Ti2PbSrO6 [P4/mmm]; ML-DFT (r2SCAN); vibrational contribution to the free energy at 600 K -77 meV atom⁻¹
P2O3 [Pmn21]; ML-r2SCAN+rVV10; vibrational contribution to the free energy at 600 K -20 meV atom⁻¹
BiGaTeS2 [P-1]; ML-r2SCAN+rVV10; vibrational contribution to the free energy at 600 K -189 meV atom⁻¹
Ta5Mo [P6322]; ML-DFT (r2SCAN); vibrational contribution to the free energy at 600 K -173 meV atom⁻¹
Ba2HfMoO6 [P21/c]; ML-r2SCAN+U; vibrational contribution to the free energy at 600 K -88 meV atom⁻¹
CaAl4Si3GeO15 [P321]; ML-DFT (r2SCAN); vibrational contribution to the free energy at 600 K 11 meV atom⁻¹
Li4GeBiS4 [I-4m2]; ML-DFT (r2SCAN); vibrational contribution to the free energy at 600 K -120 meV atom⁻¹
Ag3GaSnO5 [P-1]; ML-DFT (r2SCAN); vibrational contribution to the free energy at 600 K -93 meV atom⁻¹